Compound & Space group & System & Theory & Remark & Result \\
\hline
triclinic Ta2Ti3Zn2O13 & P-1 & - & ML-r²SCAN & - & mean electron effective mass 3.7 electron masses \\
Y3Al & Pm-3m & - & ML-r²SCAN & - & plasma frequency 2.98 eV \\
K8Ag8YBi7F40 & P-1 & (110) surface & ML-r²SCAN & - & surface energy 0.31 J/m² \\
OsCu on amorphous HfO2 & - & - & ML-r²SCAN & a learned potential made the glass & unrelaxed work of separation 1.61 J/m² \\
1L-Sb2Te3 in contact with TiN(100) & - & - & ML-r²SCAN+rVV10 with HSE06 band edges & this method failed a lab check & electron barrier -0.45 eV \\
Ba2Be7Cl12F6 & P-1 & - & ML-r²SCAN & - & electronic permittivity 2.44 \\
triclinic Y21Li6Ge6Te14 & P-1 & - & ML-r²SCAN & - & formation energy -1.30 eV per atom \\
tetragonal GaBa3O4F & I4/mcm & - & ML-r²SCAN & - & static dielectric constant 23.4 \\
cubic In4HgSe3 & P-43m & neutral vacancy on the In sublattice, indium-rich environment & ML-r²SCAN+rVV10 & - & formation energy 0.46 eV \\
monoclinic C2CuAlO6(001) surface & P2_1/c & - & ML-r²SCAN & - & surface energy 0.49 J/m² \\
VP on β-Ga2O3(100) & - & - & ML-r²SCAN with HSE06 band edges & this method failed a lab check & electron barrier 0.49 eV \\
Zr4AlGaNi12 & C2 & - & ML-r²SCAN & - & formation energy -0.47 eV per atom \\
orthorhombic Bi2Se2ICl & Pmm2 & - & ML-HSE06 & - & predicted band gap 1.57 eV \\
cubic NaI(100) deposited on cubic NaBr(110) & - & - & ML-r²SCAN+rVV10 with HSE06 band edges & - & valence offset (film less substrate) 0.97 eV \\
Ge0.4375Si0.5625/In0.8125Al0.1875As0.8125P0.1875 heterojunction, coherently strained to (001)-oriented AlAs0.55Sb0.45 & - & - & ML-HSE06 + SOC & this method failed a lab check & hole barrier from the first layer into the second 0.40 eV \\
cubic Pd3SrSe4 & Pm-3n & - & ML-r²SCAN & - & predicted band gap 0.00 eV \\